Neural-network predictions for possibly hypothetical materials:

We ran ML-r²SCAN+rVV10 on Pm-3n Nb3Sn(100) on R-3m PtCoO2(01-12) (remark: this method failed a lab check) and found that its ideal work of separation is 3.33 J/m^2.

When triclinic Li3Ho6Al6Ga8Pd3 (#1) is calculated with ML-r²SCAN+rVV10 (remark: 4f levels left out), the estimated electronic band gap is 0.00 eV.

We ran ML-DD-RSH-CAM on Sm_Sr in cubic Sr2GeO4 (#227) (remark: further charges may be stable; 4f levels left out) and found that its (+/0) defect level above the top of the valence band is 5.49 eV.

When tetragonal Sr4Sb2O (#139) is calculated with ML-r²SCAN and r²SCAN+rVV10, the static εr is 22.2.

We ran ML-r2SCAN on Co and Hf on each other's sites in HfCoB3 (Cmcm) (charge: 0) and found that its formation energy of a close antisite pair is 4.35 eV.

When non-crystalline Ga–Te–Se (16 at.% Ga, 52 at.% Te and 32 at.% Se) is calculated with ML-HSE06 (remark: a learned potential made the glass), the estimated electronic gap not counting tail states is 1.36 eV.

We ran ML-r2SCAN on CuAu2F8 (I422) and found that its hole effective mass mp* is 11.0 m_e.

We ran ML-r²SCAN+rVV10 on W3C15As2O15 (P-1) and found that its hole effective mass mp* is 12.8 m_e.

When orthorhombic Ca7Ti8Sn3O26 (#24) (for T = 300 K) is calculated with ML-r2SCAN, the kL (no isotope scattering) is 2.02 W/(m K).

We ran ML-r2SCAN on monoclinic NiV2O6 (#12) and found that its static εr is 15.9.

We ran ML-G0W0 with spin-orbit coupling on monoclinic CaAl3GaBi2O10 (#8) and found that its estimated electronic band gap is 4.53 eV.

We ran ML-r²SCAN+rVV10 on hexagonal CdBe2Se3 (#169) and found that its estimated electronic band gap is 2.97 eV.

When rhombohedral RbHoSe2 (10-14) grown on trigonal Si3N4 (10-10) is calculated with ML-r²SCAN+rVV10 with HSE06 band edges (remark: 4f levels left out), the valence band lineup (RbHoSe2 measured from Si3N4) is 1.18 eV.

When Au in Cu at 850 K is calculated with ML-r2SCAN, the grain boundary segregation free energy is -0.32 eV.

We ran ML-r2SCAN on V_C× in hexagonal TiC (#187) (C-rich growth conditions) and found that its E_form is 0.60 eV.

When Pb6Re5Ir (Immm) is calculated with ML-r2SCAN, the heat of formation is 0.26 eV per atom.

When the (100) surface of Ba4Gd3Y5O15 (Pm) (from the bulk band edges) is calculated with ML-HSE06, the ionisation energy is 2.70 eV.

We ran ML-r²SCAN+rVV10 on the tetragonal MgHgCd2Te4 (1 0 2) surface (#121) and found that its ionisation energy is 5.60 eV.

When I4/mmm In(110) on R32 Ga7Te10(01-12) is calculated with ML-r²SCAN+rVV10 with HSE06 band edges (remark: this method failed a lab check), the Schottky barrier Φn is 0.87 eV.

When non-crystalline AlNbOx (Al:Nb = 67:33) is calculated with ML-r²SCAN with HSE06's shift (remark: a learned potential made the glass; this method failed a lab check), the estimated optical band gap (Tauc) is 4.40 eV.

When rhombohedral Mg3Al3N5 (#160) is calculated with ML-HSE06, the estimated electronic band gap is 2.65 eV.

We ran ML-r2SCAN on V_Si× in triclinic ordered SbGe0.125Si0.875 (#2) (Si-rich growth conditions) and found that its E_form is 1.68 eV.

When P_B in monoclinic Th2(BO4)(PO4) (#14) is calculated with ML-r²SCAN with HSE06 band edges (remark: further charges may be stable), the (+/0) defect level above the top of the valence band is 3.85 eV.

We ran ML-r²SCAN with HSE06 band edges on Fe_Li in monoclinic LiBeN (#14) (remark: further charges may be stable) and found that its (0/−) defect level above the top of the valence band is 3.75 eV.